Machine-learning estimates, not calculations

At the estimated HSE06 level, C on O's site next to Sr on In's site in bixbyite In2O3 [Ia-3] shows an E<sub>b</sub> (C<sub>O</sub><sup>2+</sup> + Sr<sub>In</sub><sup>-</sup> -> (C<sub>O</sub>–Sr<sub>In</sub>)<sup>+</sup>, energy cost of separating the pair) of 1.08 eV.

According to ML-estimated HSE06, an interstitial sodium atom paired with a magnesium-on-tin substitution in tetragonal rutile tin dioxide (remark: shallow levels aren't counted) has an ε(0/−) − E<sub>v</sub> of 0.76 eV.

According to surrogate HSE06, a sulfur-on-oxygen substitution paired with a beryllium-on-hafnium substitution in baddeleyite-type hafnium oxide has an E<sub>b</sub> (Be<sub>Hf</sub><sup>2-</sup> + S<sub>O</sub><sup>0</sup> -> (Be<sub>Hf</sub>–S<sub>O</sub>)<sup>2-</sup>, energy cost of separating the pair) of 1.65 eV.

According to ML-predicted HSE06, interstitial Co next to interstitial Cu in wurtzite GaN [P63mc] (remark: shallow levels aren't counted) has an ε(2+/0) − E<sub>v</sub> of 2.57 eV.

According to ML-HSE06, germanium on a lattice site paired with calcium on a lattice site in c-silicon has an E<sub>b</sub> (Ca<sub>Si</sub><sup>0</sup> + Ge<sub>Si</sub><sup>0</sup> -> (Ca<sub>Si</sub>–Ge<sub>Si</sub>)<sup>0</sup>, energy cost of separating the pair) of 0.28 eV.

At the estimated HSE06 level, a phosphorus-on-sulfur substitution paired with a germanium-on-molybdenum substitution in 2H-molybdenum disulfide [P6<sub>3</sub>/mmc] (remark: shallow levels aren't counted) shows an ε(2−/3−) − E<sub>v</sub> of 1.42 eV.

According to ML-HSE06, an interstitial vanadium atom paired with a chlorine-on-oxygen substitution in β-gallium oxide has an E<sub>b</sub> (Cl<sub>O</sub><sup>+</sup> + vanadium<sub>i</sub><sup>+</sup> -> (Cl<sub>O</sub>–vanadium<sub>i</sub>)<sup>2+</sup>, energy cost of separating the pair) of -0.43 eV.

According to estimated HSE06, Mo on Si's site next to Nb on Hf's site in HfSiO4 [I41/amd] (remark: shallow levels aren't counted) has an ε(+/0) − E<sub>v</sub> of 3.71 eV.

According to ML-predicted HSE06, diffusion of interstitial nitrogen in rhombohedral alumina [R-3c] (corundum, singly negative) has a migration barrier of 2.01 eV.

At the ML-estimated HSE06 level, an interstitial chromium atom paired with interstitial carbon in 4H-silicon carbide shows an E<sub>b</sub> (neutral pair from neutral constituents, energy cost of separating the pair) of 3.14 eV.

According to estimated HSE06, an indium-on-silicon substitution paired with a silver-on-germanium substitution in zincblende SiGe (ordered alloy) has an E<sub>b</sub> (Ag<sub>Ge</sub><sup>0</sup> + In<sub>Si</sub><sup>-</sup> -> (Ag<sub>Ge</sub>–In<sub>Si</sub>)<sup>-</sup>, energy cost of separating the pair) of 0.45 eV.

According to ML-predicted HSE06, a titanium-on-aluminum substitution paired with a selenium-on-nitrogen substitution in w-aluminum nitride has an E<sub>b</sub> (neutral pair from neutral constituents, energy cost of separating the pair) of 1.77 eV.

According to ML-estimated HSE06, an interstitial manganese atom paired with an yttrium-on-hafnium substitution in monoclinic HZO [Pc] (ordered alloy) (remark: shallow levels aren't counted) has an ε(3+/2+) − E<sub>v</sub> of 1.7 eV.

At the surrogate HSE06 level, Cl on Te's site next to interstitial Na in ZnTe [F-43m] (remark: shallow levels aren't counted) shows an ε(2+/0) − E<sub>v</sub> of 1.39 eV.

At the ML-HSE06 level, diffusion of interstitial vanadium in monoclinic zirconia [P2<sub>1</sub>/c] (monoclinic, doubly positive) shows a migration barrier of 2.77 eV.

At the ML-HSE06 level, As on In's site next to a vacancy of P in zinc-blende InP [F-43m] (remark: shallow levels aren't counted) shows an ε(2+/+) − E<sub>v</sub> of 0.35 eV.

At the estimated HSE06 level, a rhenium-on-lanthanum substitution paired with a fluorine-on-oxygen substitution in rhombohedral lanthanum aluminate [R-3c] shows an E<sub>b</sub> (F<sub>O</sub><sup>+</sup> + Re<sub>La</sub><sup>-</sup> -> (F<sub>O</sub>–Re<sub>La</sub>)<sup>0</sup>, energy cost of separating the pair) of 0.36 eV.

At the ML-predicted HSE06 level, Te on O's site next to interstitial F in alpha-quartz SiO2 [P3221] shows an E<sub>b</sub> (Te<sub>O</sub><sup>+</sup> + F<sub>i</sub><sup>+</sup> -> (Te<sub>O</sub>–F<sub>i</sub>)<sup>2+</sup>, energy cost of separating the pair) of 3.22 eV.

According to estimated r2SCAN, diffusion of interstitial sulfur in cubic cadmium telluride [F-43m] (zinc-blende, doubly negative) has a migration barrier of 1.03 eV.

At the ML-predicted HSE06 level, Al on Zn's site next to Si on O's site in InGaZnO4 [P2/m] (an ordered alloy) shows an E<sub>b</sub> (Al<sub>Zn</sub><sup>+</sup> + Si<sub>O</sub><sup>4+</sup> -> (Al<sub>Zn</sub>–Si<sub>O</sub>)<sup>5+</sup>, energy cost of separating the pair) of -1.49 eV.